Machine-learning estimates, not calculations

surrogate r²SCAN+rVV10 predicts that C2/m NbSb2(001) on P-6m2 WN(10-10) has an ideal work of separation of 2.36 J/m2.
surrogate r²SCAN+rVV10 predicts that Fm-3m NbC(100) on Pnma Ca2Si(001) (remark: this method failed a lab check: work of separation) has an ideal work of separation of 1.16 J/m2.
surrogate r²SCAN+rVV10 gives the TiB2(0001) [P6/mmm]/HoHg(111) [Pm-3m] interface an ideal work of separation of 3.94 J/m2.
surrogate r²SCAN+rVV10 gives Pm-3m VIr3(111) on P-31m Ta2N(0001) an ideal work of separation of 6.2 J/m2.
surrogate r²SCAN+rVV10 predicts that the ZnSe2(100) [Pa-3]/IrAs3(100) [Im-3] interface has an ideal work of separation of 0.94 J/m2.
surrogate r²SCAN+rVV10 gives the IrGe(011) [Pnma]/CrB(010) [Cmcm] interface an ideal work of separation of 3.58 J/m2.
surrogate r²SCAN+rVV10 gives the BiVO4(11-1) [C2/c]/SrIn2O4(001) [Pnma] interface an ideal work of separation of 0.95 J/m2.
surrogate r²SCAN+rVV10 predicts that the NbTe2(10-1) [C2/m]/Sb2TeSe2(0001) [R3m] interface (remark: this method failed a lab check: work of separation) has an ideal work of separation of 0.23 J/m2.
surrogate r²SCAN+rVV10 gives P-4m2 AlInP2(100) [zincblende (110)] on R-3m KErS2(10-14) an ideal work of separation of 0.73 J/m2.
surrogate r²SCAN+rVV10 predicts that the Ni(111) [Fm-3m]/Hf3AlN(010) [Cmcm] interface has an ideal work of separation of 4.79 J/m2.
surrogate r²SCAN+rVV10 gives the Pt2Si(101) [I4/mmm]/NbSe3(001) [P2_1/m] interface an ideal work of separation of 1.09 J/m2.
surrogate r²SCAN+rVV10 predicts that the MgCl2(0001) [P-3m1]/Ag2O3(010) [Fdd2] interface has an ideal work of separation of 0.31 J/m2.
surrogate r²SCAN+rVV10 predicts that Fm-3m TbTe(100) on Ia-3 Sc2O3(100) (remark: this method failed a lab check: work of separation) has an ideal work of separation of 1.17 J/m2.
surrogate r²SCAN+rVV10 predicts that LaScO3(010) (orthorhombic perovskite structure) covered by Zr(0001) (remark: this method failed a lab check: a work of adhesion's change between two substrates) has an ideal work of separation of 2.16 J/m2.
surrogate r²SCAN+rVV10 predicts that I4/m Nb5Te4(110) on P63/mmc Re(10-10) has an ideal work of separation of 2.19 J/m2.
surrogate r²SCAN+rVV10 gives the HgF2(111) [Fm-3m]/InN(10-10) [P6_3mc] interface an ideal work of separation of 1.92 J/m2.